Estimated by a model fitted to DFT

compound; space group; case; functional; remark; result
α-Al2O3; R-3c; K on Al's site next to interstitial H; estimated HSE06; -; pair binding energy (positive = bound) for (K_Al-H_i)′ formed from K_Al′′ + H_i• 1.74 eV
hafnium oxide HfO2; Pca21, no. 29; (Cu_Hf–Ta_Hf) defect complex; ML-predicted HSE06; -; pair binding energy (positive = bound) for Fermi level at the host's own trapped hole's level 0.17 eV
4H-SiC; -; (P_C–Co_i) defect complex; ML-estimated HSE06; -; pair binding energy (positive = bound) for E_F at the VBM -1.01 eV
monoclinic ZrO2; -; (Cl_O–Sn_Zr) defect complex; ML-predicted HSE06; shallow levels aren't counted; (+3/+4) transition level above the valence band 0.01 eV